Estimated by a model fitted to DFT

Ga(010) on top of baddeleyite-type ZrO2(−111) / ML-estimated r2SCAN+rVV10 (remark: this method failed a lab check: a work of adhesion's change between two substrates) / ideal work of separation 0.88 J/m2
Pm-3m SmRh(100) on Fm-3m NaCl(110) / ML-estimated r2SCAN+rVV10 (remark: this method failed a lab check: work of separation) / ideal work of separation 0.74 J/m2